# Estimates from a network trained on simulations for real and hypothetical materials

ML-r2SCAN gives orthorhombic Sc$_{3}$Al$_{4}$Pd$_{5}$Rh (space group Cmc2$_{1}$) an rms electron group velocity at E$_{F}$ of 3.83 ×10⁵ m/s.
ML-r2SCAN predicts that monoclinic MgGeN (space group C2/m) has an rms electron group velocity at E$_{F}$ of 7.52 ×10⁵ m/s.